None of the values below was calculated or measured; each is a machine-learned estimate of what the named method would yield. Some random noise has been added.

In this work, the pairing energy (neutral defects, positive means attraction) for a Ba-on-B substitution adjacent to a Fe interstitial (Ba<sub>B</sub>–Fe<sub>i</sub>) in zinc-blende BN at the ML-DFT-HSE06 level is 3.8 eV.
ML-DFT-HSE06 | an Au(i)-Mn(i) pair in 3C-SiC | binding energy (positive if they attract) (between neutral defects) | about 2.36 eV
The ML-DFT-HSE06 data give the complex binding energy (neutral pair from neutral constituents, positive if bound) for fluorine replacing oxygen paired with bismuth replacing oxygen in monoclinic gallium sesquioxide as about 1.3 eV.
Note on the Al_Te substitutional defect next to substitutional As on the Mo site in MoTe<sub>2</sub> monolayer: pairing energy (isolated neutral defects minus neutral pair, positive if bound) with ML-DFT-HSE06 is about 1.56 eV.
We report the ML-DFT-HSE06 pairing energy (energy released on pairing) for neutral defects for a Li_{W}-Znᵢ pair in 2H-WSe₂ as 2.7 eV.
We consider Li on Si's site next to interstitial Fe in 3C-SiC (F-43m), for which the ML-DFT-HSE06 binding energy for neutral pair from neutral constituents (energy cost of separating the pair) is 4.8 eV.
System: iron at an interstitial site complexed with scandium at an interstitial site in hafnon (HfSiO4); functional: ML-DFT-HSE06; Eb for neutral defects (positive if bound): -0.07 eV.
